These notes report only estimates from a machine-learned model of what the named methods would give, not calculations or measurements. Some random noise has been added.

The ML-estimated r²SCAN+rVV10 result for the work of separation (relaxed separated slabs minus the joined interface, per unit area, with the impurity on its preferred side) of TiN(001) on NaCl(001) with F at an areal density of 6.5 nm^-2 between them (remark: this method failed a lab check: a work of adhesion's change between two substrates) is about 0.3 J m⁻².
The value we adopt for the ML-estimated r2SCAN interface segregation energy (lowest-energy interface site minus semiconductor bulk site) of an interstitial N atom placed at the NbAl3-on-Si(100) interface (remark: an idealized interface) is -1.7 eV.
For the film-substrate work of separation (including relaxation, with the impurity remaining on the surface where it is more stable) for La(111) in contact with CaF2(110) across an interface containing Zr at a dose of 8.8e14 cm^-2 (remark: not checked against measurements), the ML-estimated r2SCAN value is 1.2 J m⁻².
At the ML-estimated HSE06 level, the E_bind for neutral pair from neutral constituents (energy cost of separating the pair) for an interstitial Au atom adjacent to substitutional Y on the Ga site in monoclinic Ga2O3 is -0.4 eV.
For a system consisting of CuAu(101) on ZnF2(110) with B at an areal density of 11.3 nm^-2 trapped beneath the film (remark: not checked against measurements), the ML-estimated r2SCAN relaxed adhesion energy (work per area to split the interface, minimized over which surface keeps the impurity) is about 0.35 J m⁻².
System: Sn(100)/ZrSiO4(101) with Cr at a coverage of 1/4 ML between film and substrate (remark: this method failed a lab check: a work of adhesion's change between two substrates); functional: ML-estimated r²SCAN+rVV10; relaxed separation work (lower of the values for leaving the impurity on the film or on the substrate): about 1.36 J m⁻².
Entry for phosphorus on the sulfur site complexed with gallium on the zinc site in cubic zinc monosulfide: ML-estimated HSE06 binding energy (neutral pair from neutral constituents, energy cost of separating the pair) = 3.92 eV.
Our ML-estimated HSE06 estimate of the neutral-interstitial binding energy for an extra Fe atom between lattice sites bound to a cluster of two Be substituted next to a vacancy in diamond cubic Si (Fd-3m) is 2.6 eV.
Next is the (Zn_i + Cl_O) complex in cuprite (Cu2O), where ML-estimated HSE06 puts the binding energy Eb for neutral pair from neutral constituents (> 0 is attractive) at 1.1 eV.
For Mg on a host lattice site placed at the W5Si3-on-Si(111) interface (remark: an idealized interface), ML-estimated r2SCAN gives the segregation energy per dopant atom as -3.13 eV.
We report the ML-estimated HSE06 association energy (neutral pair from neutral constituents, energy released on pairing) for Na on Al's site next to interstitial Hf in wurtzite AlN (P63mc) as 8.61 eV.
Applied to Cu on Ge's site next to interstitial C in zinc-blende SiGe (F-43m, an ordered alloy), ML-estimated HSE06 gives the E$_{b}$ for neutral pair from neutral constituents (> 0 is attractive) as 2.4 eV.
The ML-estimated r2SCAN number for the work of separation after relaxation of an overlayer of Zn(0001) on B-terminated W2B(001) with 6.5 atoms/nm² of S at the buried interface (remark: not checked against measurements) is 0.2 J m⁻².
Based on ML-estimated HSE06, the complex binding energy for neutral pair from neutral constituents (isolated defects minus complex) for a vacancy of Ca next to a vacancy of Ca in CaF2 (Fm-3m) is estimated at about -0.2 eV.
The ML-estimated HSE06 number for the E_bind for neutral pair from neutral constituents (positive means attraction) of the complex formed by a missing oxygen atom and antimony replacing zinc in ZnO is 1.1 eV.
The value we adopt for the ML-estimated r²SCAN+rVV10 work of separation after relaxation of Cu(111)/MgB2(10-11) with 0.50 ML of Mn between film and substrate (remark: this method has passed no lab check, and failed one on pairs that react) is 3.2 J m⁻².
ML-estimated HSE06 predicts the binding energy (positive if they attract) (between neutral defects) for the La_Ge–Be_Ge center in Ge to be 1.49 eV.
Checked the ML-estimated HSE06 trapping energy (energy released when the neutral cluster binds one more neutral interstitial) for a single Co interstitial held at a vacancy whose nearest neighbours include two Be in elemental silicon-I and got about 2.5 eV.
